Formula & Method & Remark & EF − Ev at the interface [eV] \\
\hline
Ca2Nb2O7 (110) contacted by Cu3Sn (100) & ML-r2SCAN+rVV10 with HSE06 band edges & this method failed a lab check & 2.17 \\
GaAsO4 (01-12) contacted by MoP (10-11) & ML-r2SCAN+rVV10 with HSE06 band edges & this method failed a lab check & 4.27 \\
rhombohedral InSe (0001) contacted by Mo3Si (100) & ML-r2SCAN+rVV10 with HSE06 band edges & this method failed a lab check & 0.63 \\
P6422 TaSi2(0001) on P-1 In4Sn3O12(100) & ML-r2SCAN+rVV10 with HSE06 band edges & this method failed a lab check & 3.27 \\
Ga7Te10 (01-12) contacted by Mo3B2 (201) & ML-r2SCAN+rVV10 with HSE06 band edges & this method failed a lab check & 0.64 \\
BP (110) contacted by Cu2SnTe3 (010), coincidence cell 2 & ML-r2SCAN+rVV10 with HSE06 band edges & this method failed a lab check & 0.77 \\
P4/mmm MnIr(112) on P-62m SrP(10-10) & ML-r2SCAN+rVV10 with HSE06 band edges & this method failed a lab check & 0.70 \\
Ga4GeO8 (20-1) contacted by SrGa4 (101) & ML-r2SCAN+rVV10 with HSE06 band edges & this method failed a lab check & 4.23 \\
I4/mmm In(101) on Pmn21 Ag3PSe4(010) & ML-r2SCAN+rVV10 with HSE06 band edges & this method failed a lab check & 0.98 \\
CaMg2As2 (10-11) contacted by Sr (0001), coincidence cell 2 & ML-r2SCAN+rVV10 with HSE06 band edges & this method failed a lab check & 1.42 \\
Ag2SiO3 (010) contacted by YPd3 (110) & ML-r2SCAN+rVV10 with HSE06 band edges & this method failed a lab check & 1.63 \\
Ca2Ta2O7 (100) contacted by Co2B (101), coincidence cell 2 & ML-r2SCAN+rVV10 with HSE06 band edges & this method failed a lab check & 1.86 \\